{"compound": "Y3Ir4Sn4", "space_group": "Immm, #71", "method": "ML-DFT-r2SCAN", "predicted band gap with spin-orbit coupling [eV]": 0.00}
{"compound": "NaGd2Sb3O11", "space_group": "Cm, #8", "method": "ML-r²SCAN with spin–orbit coupling", "conduction spin splitting [meV]": 0.0}